Surrogate-model predictions

According to ML-estimated r²SCAN+rVV10, Zr(0001) on NbSi2(11−21) (C40 structure) (remark: this method has passed no lab check, and failed one on pairs that react) has an ideal work of separation of 4.22 J/m². According to ML-estimated r²SCAN+rVV10, YCo5 (10-10) [P6/mmm]/Ni3Si (100) [Pm-3m] has an ideal work of separation of 4.2 J/m². According to ML-estimated r²SCAN+rVV10, Cs (100) [Im-3m]/Pr (0001) [P63/mmc] has an ideal work of separation of 0.43 J/m². According to ML-estimated r²SCAN+rVV10, P4132 Nb3Al2C(100) on Fm-3m ZrB12(100) has an ideal work of separation of 4.23 J/m². At the ML-estimated r²SCAN+rVV10 level, Immm V3B4(112) on Im-3m Fe(111) shows an ideal work of separation of 5.01 J/m². At the ML-estimated r²SCAN+rVV10 level, Al (111) [Fm-3m]/WN (10-10) [P-6m2] shows an ideal work of separation of 1.63 J/m². According to ML-estimated r²SCAN+rVV10, VIr3 (111) [Pm-3m]/Tl (0001) [P63/mmc] has an ideal work of separation of 2.28 J/m². According to ML-estimated r²SCAN+rVV10, FeCo (110) [Pm-3m]/LaRu2 (100) [Fd-3m] has an ideal work of separation of 3.54 J/m². According to ML-estimated r²SCAN+rVV10, TaTe4 (110) [P4/mcc]/Hf3Ge2 (100) [P4/mbm] has an ideal work of separation of 2.01 J/m². According to ML-estimated r²SCAN+rVV10, Cu3Au (100) [Pm-3m]/Ni2Si (001) [Pnma] has an ideal work of separation of 3.47 J/m².